| Formula | Functional | Remark | Schottky barrier to the conduction band [eV] |
|---|---|---|---|
| ML SnSe on a Ga(010) electrode | ML-r2SCAN+rVV10 with HSE06 band edges | this method failed a lab check | 0.71 |
| monolayer MoSi2N4 on TiN(100) | ML-r2SCAN+rVV10 with HSE06 band edges | this method failed a lab check | -0.09 |
| monolayer PbI2 on NiAl(110) | ML-r2SCAN+rVV10 with HSE06 band edges | this method failed a lab check | 0.47 |
| ML α-In₂Se₃ (octahedral In down) on a Bi(0001) electrode | ML-r2SCAN+rVV10 with HSE06 band edges | this method failed a lab check | -0.43 |
| ML α-In₂Se₃ (octahedral In down) on an As(011̄2) electrode | ML-r2SCAN+rVV10 with HSE06 band edges | this method failed a lab check | -0.33 |
| ML SnSe on a Cr(100) electrode | ML-r2SCAN+rVV10 with HSE06 band edges | this method failed a lab check | 0.64 |
| ML PdSe₂ on a TaS₂ electrode | ML-r2SCAN+rVV10 with HSE06 band edges | this method failed a lab check | 1.82 |
| ML h-BN on a VSe₂ electrode | ML-r2SCAN+rVV10 with HSE06 band edges | this method failed a lab check | 3.90 |
| ML GaS on a Mo(100) electrode | ML-r2SCAN+rVV10 with HSE06 band edges | this method failed a lab check | 1.46 |
| ML SnS₂ on a Cd(0001) electrode | ML-r2SCAN+rVV10 with HSE06 band edges | this method failed a lab check | 0.12 |
| ML BiOCl on an Os(101̄0) electrode | ML-r2SCAN+rVV10 with HSE06 band edges | this method failed a lab check | -0.22 |
| monolayer SnSe on Pb(111) | ML-r2SCAN+rVV10 with HSE06 band edges | this method failed a lab check | 0.59 |
| ML PtS₂ on an Os(0001) electrode | ML-r2SCAN+rVV10 with HSE06 band edges | this method failed a lab check | 1.26 |
| ML α-In₂Se₃ (tetrahedral In down) on a Ga(010) electrode | ML-r2SCAN+rVV10 with HSE06 band edges | this method failed a lab check | 0.32 |
| monolayer WS2 on Ru(11-20) | ML-r2SCAN+rVV10 with HSE06 band edges | this method failed a lab check | 0.93 |
| ML PtTe₂ on a Ni(110) electrode | ML-r2SCAN+rVV10 with HSE06 band edges | this method failed a lab check | 0.99 |
| ML MoSe₂ on a RuO₂(110) electrode | ML-r2SCAN+rVV10 with HSE06 band edges | this method failed a lab check | 1.40 |
| ML WSSe (S side down) on a ZrSiTe electrode | ML-r2SCAN+rVV10 with HSE06 band edges | this method failed a lab check | 0.94 |
| ML ZrNCl on an As(0001) electrode | ML-r2SCAN+rVV10 with HSE06 band edges | this method failed a lab check | 0.25 |
| ML MoSi₂N₄ on a Pb(100) electrode | ML-r2SCAN+rVV10 with HSE06 band edges | this method failed a lab check | 0.20 |
| monolayer MoSe2 on TaS2 | ML-r2SCAN+rVV10 with HSE06 band edges | this method failed a lab check | 1.77 |
| monolayer α-In2Se3 (tetrahedral In down) on Mg(0001) | ML-r2SCAN+rVV10 with HSE06 band edges | this method failed a lab check | 0.07 |
| ML WSSe (Se side down) on an Ag(111) electrode | ML-r2SCAN+rVV10 with HSE06 band edges | this method failed a lab check | 0.70 |
| monolayer WSi2N4 on Td-WTe2 | ML-r2SCAN+rVV10 with HSE06 band edges | this method failed a lab check | 1.58 |
| ML PbI₂ on a Ta₂Se electrode | ML-r2SCAN+rVV10 with HSE06 band edges | this method failed a lab check | -0.31 |
| ML BiOI on a HfN(100) electrode | ML-r2SCAN+rVV10 with HSE06 band edges | this method failed a lab check | -0.86 |
| ML PtTe₂ on an Os(0001) electrode | ML-r2SCAN+rVV10 with HSE06 band edges | this method failed a lab check | 1.02 |
| ML MoSi₂N₄ on a TaC(100) electrode | ML-r2SCAN+rVV10 with HSE06 band edges | this method failed a lab check | 0.01 |
| ML SnSe on a Pb(110) electrode | ML-r2SCAN+rVV10 with HSE06 band edges | this method failed a lab check | 0.60 |
| ML MoSi₂N₄ on a VS₂ electrode | ML-r2SCAN+rVV10 with HSE06 band edges | this method failed a lab check | 1.86 |
| ML PdSe₂ on a Cd(0001) electrode | ML-r2SCAN+rVV10 with HSE06 band edges | this method failed a lab check | 0.60 |
| ML α-In₂Se₃ (tetrahedral In down) on a NbN(100) electrode | ML-r2SCAN+rVV10 with HSE06 band edges | this method failed a lab check | 0.00 |